ML estimates (not first-principles results)

Compound	Theory	Dens. [g/cc]
a-La₂₁.₆Ga₁₈.₄O₆₀	an ML model of a learned potential	5.34
amorphous germanium-arsenic-antimony-selenium (26 at.% Ge, 7 at.% As, 16 at.% Sb and 51 at.% Se)	an ML model of a learned potential	4.76
amorphous gold-germanium-arsenic-tellurium-selenium (11 at.% Au, 28 at.% Ge, 11 at.% As, 10 at.% Te and 40 at.% Se)	an ML model of a learned potential	4.86
a-Mg₂₆.₉Si₁₆.₅O₅₀.₄N₆.₂	an ML model of a learned potential	2.79